Machine-learning estimates, not calculations

crystal & functional & remark & work of separation W$_{sep}$ [J/m²] \\
\hline
lanthanum(111)/rhenium diboride (11$\bar{2}$0) (rhenium diboride type) interface & ML-predicted r2SCAN+rVV10 & this method has passed no lab check, and failed one on pairs that react & 3.58 \\
TaIr$_{3}$(111)/tin dioxide (101) & ML-predicted r2SCAN+rVV10 & this method failed a lab check: work of separation & 3.11 \\